Surrogate-model predictions (not first-principles results).

compound; space group; case; functional; remark; result
amorphous SiO2/HfO2 with a mixed-oxide dipole layer (75% Ba, 25% La); -; -; ML-r²SCAN; "a learned potential made the glass; this method failed a lab check; the HfO2 is largely crystalline"; threshold voltage shift ΔV_th -1.21 V
La3Pt3Al8; C2/m; (100) surface; ML-r²SCAN; -; electron work function 3.4 eV
C6H6LaNO8S; P-1; -; ML-HSE06; -; estimated bandgap 4.2 eV
crystalline Ag3HfN4 on top of a-ZrO2; -; -; ML-r²SCAN; a learned potential made the glass; W_sep (unrelaxed) 1.8 J/m²
Rb3Tb3Gd3Ge3O16; R-3; calculated at 300 K; ML-r²SCAN; -; isotopically pure lattice thermal conductivity 2.8 W/(m·K)
Ga3Se3N; P321; -; ML-HSE06; -; estimated bandgap 1.8 eV
PaTaSn2Au3O3; Fd-3m; -; ML-r²SCAN; -; plasma frequency 3.0 eV
Mg on c-BN(110); -; -; ML-r²SCAN with HSE06 band edges; this method failed a lab check; Schottky barrier Φ_n 2.5 eV